ML-r²SCAN shifted to the HSE06 gap gives Na6H4O in Cmcm, No. 63 an optical absorption edge at 1 μm⁻¹ (direct transitions only) of 4.21 eV.

ML-r²SCAN shifted to the HSE06 gap predicts that Ni2Zn2Al4MgO11 in F222, No. 22 has an optical absorption edge at 1 μm⁻¹ (direct transitions only) of 4.92 eV.

ML-r²SCAN shifted to the HSE06 gap gives Ba3Al2O5Te in P4/mmm an optical absorption edge at 1 μm⁻¹ (direct transitions only) of 2.36 eV.

ML-r²SCAN shifted to the HSE06 gap predicts that Tl3Hf2SiN7 in Cm, No. 8 has an optical absorption edge at 1 μm⁻¹ (direct transitions only) of 2.01 eV.